Estimates, from a fitted model

For each compound: ML-estimated Debye temperature θ_D [kelvins]; ML-estimated enthalpy of formation ΔH_f [eV/atom]; ML-estimated thermal conductivity [W/(m K)]
Ti5AlSi2 [I4/mcm] | 556 -0.66 9.8
KRh2Se2 | 199 -0.60 4.24
TiTa2P | 379 -0.80 20.5
Zr0.8Nb0.2 | 193 -0.05 13.4
FePd2 | 316 -0.15 70
Ce3Pt | 141 -0.67 2.57
ErFeSb | 260 -0.66 3.71
MnNb5Sn2 | 322 -0.20 6.9
Sm2Mn5Re3 | 259 -0.10 5.3
NaAlMn2O6 | 609 -2.31 4.39
LaRh0.25Ir0.75Al4Si2 | 408 -0.68 15.1
YFe2B2C | 554 -0.45 16.4
Ni0.4HfAlPd1.6 | 194 -0.82 11.1
LiAu2Si [Fm-3m] | 208 -0.31 36.2
ZrTiNbVPt | 304 -0.50 14.5
Ag0.06Co2LaLi1.94O8Ta | 484 -2.46 2.61
Na0.276Li0.024TaS2 | 235 -1.25 2.68
Cr2SiS4 | 347 -0.85 2.11
Al6W6C | 359 -0.13 6.9
Ca3Ir2 | 221 -0.31 19.0
BaCu2Bi2 | 179 -0.41 13.2
MnIr2In | 248 -0.31 21.2
BaFeGeAs2 | 266 -0.62 1.61
PrNi2As2 | 310 -0.87 15.2
Ba3CeCo2AsO5 | 289 -2.44 1.77
Ga3As2.2N0.8 | 373 -0.36 9.5
Ba2NaO6Cl | 363 -1.80 1.88
SReSi | 398 -0.48 12.0
Zn0.85Mn0.15Se [F-43m] | 251 -0.85 3.98
BaGeI6 | 111 -0.93 0.451
La2Ge3Ir | 273 -0.88 4.74
LaCu0.392Ag0.008Te2 | 215 -1.39 1.08